Crystal & Space group & Theory & Strongest IR peak position [1/cm] \\
\hline
monoclinic Ag$_{2}$Ge$_{2}$InS$_{18}$SnY$_{6}$ & P2$_{1}$/c, monoclinic & ML-r2SCAN+rVV10 and r2SCAN & 279 \\
monoclinic O$_{6}$Sr$_{2}$TeZn & P2$_{1}$/c, monoclinic & ML-r2SCAN & 534 \\
BaFeBiO4 & Cm & ML-r2SCAN & 414 \\
monoclinic Al$_{4}$B$_{2}$CoO$_{10}$ & P2$_{1}$/c, monoclinic & ML-r2SCAN+U and PBEsol+U & 895 \\
orthorhombic AuCdRbS$_{2}$ & Pcca, orthorhombic & ML-r2SCAN+rVV10 and r2SCAN & 271 \\
triclinic Mg$_{2}$O$_{6}$WZn & P1, triclinic & ML-r2SCAN & 530 \\
monoclinic Cl$_{4}$CrNa$_{2}$ & P2$_{1}$/c, monoclinic & ML-r2SCAN+U+rVV10 and HSE06 & 262 \\
orthorhombic CoO$_{4}$RhSc & Imma, orthorhombic & ML-r2SCAN & 457 \\
tetragonal CaO$_{2}$Zn & P-4m2, tetragonal & ML-r2SCAN & 363 \\
rhombohedral F$_{6}$MgPd & R-3, rhombohedral & ML-r2SCAN & 588 \\
rhombohedral BiI$_{6}$Rh & R-3, rhombohedral & ML-r2SCAN+U and HSE06 & 151 \\
monoclinic N$_{2}$OSe$_{2}$ & C2/m, monoclinic & ML-r2SCAN+rVV10 and r2SCAN & 242 \\